Estimates from a network trained on simulations for possibly hypothetical materials (not simulated directly)

With an ML model of a learned potential, we obtain for SiO2–Y2O3 glass (81 mol% SiO2, 19 mol% Y2O3) a volumetric mass density of 3.17 g/cm3.
With an ML model of a learned potential, we obtain for amorphous Ge42Ga8Te50 a volumetric mass density of 5.33 g/cm3.
Calculations on Ta2O5–SiO2 glass (47.1 mol% Ta2O5, 52.9 mol% SiO2) with an ML model of a learned potential yield a volumetric mass density of 5.07 g/cm3.
With an ML model of a learned potential, we obtain for Ge26S74 glass (at.%) a volumetric mass density of 2.27 g/cm3.
Calculations on Si0.78Hf0.19Al0.03O1.76N0.15 glass with an ML model of a learned potential yield a volumetric mass density of 3.11 g/cm3.
With an ML model of a learned potential, we obtain for As56Se44 glass (at.%) a volumetric mass density of 4.30 g/cm3.
Calculations on amorphous Si40Al29Y26Sc5 oxide with an ML model of a learned potential yield a volumetric mass density of 3.32 g/cm3.
With an ML model of a learned potential, we obtain for Si0.46Ta0.33Al0.17Ti0.04O1.27N0.54 glass a volumetric mass density of 4.57 g/cm3.
With an ML model of a learned potential, we obtain for Ta0.54Ge0.46O1.54N0.49 glass a volumetric mass density of 5.74 g/cm3.
With an ML model of a learned potential, we obtain for Si0.69Ta0.26Y0.05O1.92N0.12 glass a volumetric mass density of 3.69 g/cm3.
With an ML model of a learned potential, we obtain for SiO2–SrO glass (63 mol% SiO2, 37 mol% SrO) a volumetric mass density of 3.18 g/cm3.
Calculations on Ta0.44Y0.31Si0.25O1.03N0.69 glass with an ML model of a learned potential yield a volumetric mass density of 6.09 g/cm3.
With an ML model of a learned potential, we obtain for Si0.62Ta0.33Ti0.05O1.11N0.71 glass a volumetric mass density of 4.56 g/cm3.
With an ML model of a learned potential, we obtain for Ga12Ge20Se10S58 glass (at.%) a volumetric mass density of 2.93 g/cm3.
Calculations on Si14Te8Se78 glass (at.%) with an ML model of a learned potential yield a volumetric mass density of 3.85 g/cm3.
Calculations on Ga5Ge21As28Se46 glass (at.%) with an ML model of a learned potential yield a volumetric mass density of 4.45 g/cm3.
Calculations on TeO2–Ta2O5 glass (71.8 mol% TeO2, 28.2 mol% Ta2O5) with an ML model of a learned potential yield a volumetric mass density of 5.42 g/cm3.
Calculations on La2O3–Al2O3–SiO2 glass (55.5 mol% La2O3, 26.4 mol% Al2O3, 18.2 mol% SiO2) with an ML model of a learned potential yield a volumetric mass density of 5.10 g/cm3.
Calculations on Si0.69Al0.31O0.96N0.59 glass with an ML model of a learned potential yield a volumetric mass density of 2.73 g/cm3.
Calculations on amorphous Al64Ta19Si17 oxide with an ML model of a learned potential yield a volumetric mass density of 3.93 g/cm3.
Calculations on GaO0.83N0.45 glass with an ML model of a learned potential yield a volumetric mass density of 4.43 g/cm3.
Calculations on Ge22As23Se55 glass (at.%) with an ML model of a learned potential yield a volumetric mass density of 4.20 g/cm3.
Calculations on Si0.85Sc0.15O1.42N0.33 glass with an ML model of a learned potential yield a volumetric mass density of 2.57 g/cm3.
With an ML model of a learned potential, we obtain for Ga10Si13As33Te35S9 glass (at.%) a volumetric mass density of 4.51 g/cm3.
With an ML model of a learned potential, we obtain for Mg0.47Si0.44Ti0.09O1.31N0.15 glass a volumetric mass density of 2.79 g/cm3.
Calculations on Al0.46Y0.31Si0.23O1.08N0.36 glass with an ML model of a learned potential yield a volumetric mass density of 3.73 g/cm3.
With an ML model of a learned potential, we obtain for Y2O3–SiO2–MgO glass (44.9 mol% Y2O3, 46.4 mol% SiO2, 8.7 mol% MgO) a volumetric mass density of 4.32 g/cm3.
With an ML model of a learned potential, we obtain for Ga12Ge32As6S50 glass (at.%) a volumetric mass density of 3.58 g/cm3.
Calculations on Ge15As23Te53S9 glass (at.%) with an ML model of a learned potential yield a volumetric mass density of 5.00 g/cm3.
Calculations on amorphous Mg55As33Al12 oxide with an ML model of a learned potential yield a volumetric mass density of 3.39 g/cm3.
Calculations on SiO2–MgO–La2O3 glass (51.1 mol% SiO2, 35.2 mol% MgO, 13.6 mol% La2O3) with an ML model of a learned potential yield a volumetric mass density of 3.74 g/cm3.
Calculations on Si0.74Al0.23Y0.03O0.94N0.62 glass with an ML model of a learned potential yield a volumetric mass density of 2.81 g/cm3.